ML-r2SCAN+rVV10 with HSE06 band edges predicts that Zr_La in LaPS4 (I41/acd) (in the growth regime where the defect forms most readily) (remark: further charges may be stable) has a formation energy with the Fermi level at midgap of 1.0 eV.